CaB4S7 (Pmn21), Ca and B on each other's sites, charge: 0 by ML-r2SCAN+rVV10 → site-exchange energy for two neighboring atoms 4.74 eV
AgAlTeSe (No. 24), Te_Se defect, in the growth environment that most promotes this defect by ML-r2SCAN+rVV10 with HSE06 band edges (remark: further charges may be stable) → defect formation energy E^f for a mid-gap Fermi level -0.02 eV